Machine-learning estimates, not calculations

Crystal; Symmetry; Case; Method; Result
SiC; F-43m; Ti migration by the interstitial mechanism, 3C, charge +3; ML-estimated r²SCAN; migration barrier 2.84 eV
monoclinic hafnium oxide; P2_1/c; nickel–silicon defect pair (Ni(i)–Si(Hf)); ML-HSE06; binding energy of the complex (Si(Hf)⁰ + Ni(i)²⁺ → (Si(Hf)–Ni(i))²⁺, positive if bound) 1.31 eV